ZnGePtGa [F-43m] was studied in ML-r2SCAN, where its Im ε_inter at ħω = 1.5 eV equals 24. Within ML-r2SCAN, La3ZnAu2 [P-6] is found to have an Im ε_inter at ħω = 1.5 eV of 25. SrLaPd2Sb2 [P-3m1] was studied in ML-r2SCAN, where its Im ε_inter at ħω = 1.5 eV equals 12. Within ML-r2SCAN, YSiIr [P-62m] is found to have an Im ε_inter at ħω = 1.5 eV of 18. Within ML-r2SCAN, Ca2LaGe2Ru4 [Pnma] is found to have an Im ε_inter at ħω = 1.5 eV of 25. Within ML-r2SCAN, LiCd4As3 [R-3m] is found to have an Im ε_inter at ħω = 1.5 eV of 7. Within ML-r2SCAN, Ti4CuGaC2 [P-6m2] is found to have an Im ε_inter at ħω = 1.5 eV of 17. Within ML-r2SCAN+rVV10, Ta2BS2 [P-3m1] is found to have an Im ε_inter at ħω = 1.5 eV of 6. Within ML-r2SCAN, Hf6GaBi2 [P-62m] is found to have an Im ε_inter at ħω = 1.5 eV of 30. Within ML-r2SCAN, Y5Rh2Sb [I4/mcm] is found to have an Im ε_inter at ħω = 1.5 eV of 21. Ca3Nb2Zn3W4 [Pmmm] was studied in ML-r2SCAN, where its Im ε_inter at ħω = 1.5 eV equals 25. CaCu3Bi5 [Cmcm] was studied in ML-r2SCAN, where its Im ε_inter at ħω = 1.5 eV equals 31. Within ML-r2SCAN, Ni3Ga2As [Pmn21] is found to have an Im ε_inter at ħω = 1.5 eV of 25. Zr5B6 [Cmmm] was studied in ML-r2SCAN, where its Im ε_inter at ħω = 1.5 eV equals 16. CoSn2Si2 [P-4m2] was studied in ML-r2SCAN, where its Im ε_inter at ħω = 1.5 eV equals 22. Within ML-r2SCAN, La6ZnGa3Au18 [I4/mmm] is found to have an Im ε_inter at ħω = 1.5 eV of 22. Within ML-r2SCAN, Sc4RhCu3 [Im-3m] is found to have an Im ε_inter at ħω = 1.5 eV of 8. Within ML-r2SCAN, AlV3Pd2 [P2/c] is found to have an Im ε_inter at ħω = 1.5 eV of 30. VWFeCo [F-43m] was studied in ML-r2SCAN, where its Im ε_inter at ħω = 1.5 eV equals 31. Ba2La7 [R3] was studied in ML-r2SCAN, where its Im ε_inter at ħω = 1.5 eV equals 30. LaMgPt2Sn [I-4m2] was studied in ML-r2SCAN, where its Im ε_inter at ħω = 1.5 eV equals 15. Within ML-r2SCAN, CaMgIn [P-62m] is found to have an Im ε_inter at ħω = 1.5 eV of 33. Within ML-r2SCAN, BaRu4Ge4 [I4/m] is found to have an Im ε_inter at ħω = 1.5 eV of 21. Zr3Ag4 [I4/mmm] was studied in ML-r2SCAN, where its Im ε_inter at ħω = 1.5 eV equals 27. Ti4C2AsTe [P-6m2] was studied in ML-r2SCAN, where its Im ε_inter at ħω = 1.5 eV equals 22. LuNiB4 [Cmmm] was studied in ML-r2SCAN, where its Im ε_inter at ħω = 1.5 eV equals 16. La3Ni4As4 [P2/c] was studied in ML-r2SCAN, where its Im ε_inter at ħω = 1.5 eV equals 18. Ba2IrPd3Si4 [P-4m2] was studied in ML-r2SCAN, where its Im ε_inter at ħω = 1.5 eV equals 19. Within ML-r2SCAN, MgRhAl5 [P4/mmm] is found to have an Im ε_inter at ħω = 1.5 eV of 41. Within ML-r2SCAN, Y3NiGeAuZn3 [P-6] is found to have an Im ε_inter at ħω = 1.5 eV of 20. Within ML-r2SCAN, RhAg2Mg [C2/m] is found to have an Im ε_inter at ħω = 1.5 eV of 21. MnNi8Te6Se2 [C2/m] was studied in ML-r2SCAN, where its Im ε_inter at ħω = 1.5 eV equals 21.